Estimates, from a fitted model

ML-estimated formation enthalpy [eV per atom]
Zr<sub>0.94</sub>Hf<sub>0.06</sub>Cl<sub>3.1</sub>, -2.01
Na<sub>2</sub>Te<sub>5</sub>, -0.43
Ca<sub>3</sub>O<sub>6</sub>Te, -2.73
Cl<sub>2</sub>H<sub>2</sub>O<sub>7</sub>Sr, -0.87
CaSi<sub>3</sub>, -0.29
BrMnO<sub>4</sub> (No. 63), -0.79
CuSeF, -0.87
CLi<sub>2</sub>O<sub>5</sub>Zn<sub>2</sub> (No. 44), -1.96
CdO<sub>4</sub>Se, -1.09
ordered CdS<sub>0.2</sub>Te<sub>0.8</sub>, -0.55
Ru3Mo, -0.06
Co<sub>5</sub>Mn<sub>3</sub>, -0.13
LaRh<sub>5</sub>, -0.26
DyO<sub>3</sub>Y, -3.91
Sb<sub>5</sub>Sr, -0.39
AlErO<sub>3</sub>, -3.77